Rough figures, taken from calculations and perturbed at random.

What does approximate r2SCAN+rVV10 with HSE06 band edges give for the conduction offset (film less substrate) of P31c Ge3N4(10-10) on I4/mmm Bi2O2Se(103)? about 3.0 eV.
For Fm-3m MnSe(100) on I4mm BaSrTi2O6(110) [perovskite (100)], we find the approximate r2SCAN+rVV10 with HSE06 band edges conduction offset (film less substrate) to be about 1.68 eV.
Within approximate r2SCAN+rVV10 with HSE06 band edges, the conduction offset (film less substrate) for Pbca ZnSb(010) on R-3m KNdTe2(0001) (remark: 4f levels left out) comes to -1.91 eV.
If approximate r2SCAN+rVV10 with HSE06 band edges is used for SrAl₄O₇(001)/Mg₂Si(110), the resulting conduction offset (film less substrate) is about 0.69 eV.
The approximate r2SCAN+rVV10 with HSE06 band edges number for the conduction offset (film less substrate) of YTaO₄(010)/RbSmO₂(10-14) (remark: 4f levels left out) is about -0.12 eV.
Checked the approximate r2SCAN+rVV10 with HSE06 band edges conduction offset (film less substrate) for trigonal GeO₂(10-10)/GaP(110) and got about 0.5 eV.
